Estimated by a model fitted to DFT

With estimated HSE06 hybrid DFT, we obtain for a Nb(W)-Ta(W) pair in 2H-WSe2 in P6_3/mmc (remark: shallow levels aren't counted) a transition level above valence band (-1/-2) of 0.4 eV.

With estimated HSE06 hybrid DFT, we obtain for an As(Si)-N(i) pair in α-quartz SiO2 in P3_221 (remark: shallow levels aren't counted) a transition level above valence band (+3/+2) of 0 eV.

With surrogate HSE06 hybrid DFT, we obtain for Cl on O's site next to Fe on Al's site in alpha-Al2O3 in R-3c (remark: shallow levels aren't counted) a transition level above valence band (-2/-3) of 8.09 eV.

With ML-predicted HSE06 hybrid DFT, we obtain for Ga on Al's site next to I on N's site in wurtzite AlN in P63mc (remark: shallow levels aren't counted) a transition level above valence band (+2/0) of 4.26 eV.

Calculations on Sb on Ga's site next to interstitial Fe in zinc-blende GaP in F-43m with estimated HSE06 hybrid DFT (remark: shallow levels aren't counted) yield a transition level above valence band (+3/+2) of 0.23 eV.

With ML-predicted HSE06 hybrid DFT, we obtain for P on Zn's site next to interstitial Zn in InGaZnO4 in P2/m (an ordered alloy) (remark: shallow levels aren't counted) a transition level above valence band (+3/+1) of 2.44 eV.

With ML-predicted HSE06 hybrid DFT, we obtain for a vacancy of Ge next to interstitial C in rutile GeO2 in P42/mnm (remark: shallow levels aren't counted) a transition level above valence band (0/-1) of 1.72 eV.

Calculations on a Ge(C)-V(C) pair in 4H-SiC with ML-predicted HSE06 hybrid DFT (remark: shallow levels aren't counted) yield a transition level above valence band (+2/0) of 1.57 eV.

With ML-estimated HSE06 hybrid DFT, we obtain for K on Si's site next to a vacancy of O in Si2N2O in Cmc21 (remark: shallow levels aren't counted) a transition level above valence band (-1/-2) of 3.45 eV.

With ML-estimated HSE06 hybrid DFT, we obtain for In on Mg's site next to P on Mg's site in MgO in Fm-3m (remark: shallow levels aren't counted) a transition level above valence band (+2/0) of 4.81 eV.

With ML-predicted HSE06 hybrid DFT, we obtain for Be on Hf's site next to interstitial Cu in monoclinic HfO2 in P21/c (remark: shallow levels aren't counted) a transition level above valence band (+1/0) of 1.28 eV.

Calculations on Ga on Mo's site next to a vacancy of Mo in 2H-MoS2 in P63/mmc with estimated HSE06 hybrid DFT (remark: shallow levels aren't counted) yield a transition level above valence band (0/-1) of 0.29 eV.

Calculations on an Y(Ga)-Ga(i) pair in monoclinic Ga2O3 with surrogate HSE06 hybrid DFT (remark: shallow levels aren't counted) yield a transition level above valence band (+3/+1) of 3.61 eV.

Calculations on a Ni(La)-Cu(i) pair in A-La2O3 with ML-HSE06 hybrid DFT (remark: shallow levels aren't counted) yield a transition level above valence band (+1/0) of 2.21 eV.

With ML-estimated HSE06 hybrid DFT, we obtain for a C(N)-C(Si) pair in beta-Si3N4 (remark: shallow levels aren't counted) a transition level above valence band (+3/+2) of 0.05 eV.

With surrogate HSE06 hybrid DFT, we obtain for a Ca(Sn)-Cd(Sn) pair in rutile SnO2 in P4_2/mnm (remark: shallow levels aren't counted) a transition level above valence band (-3/-4) of 2.55 eV.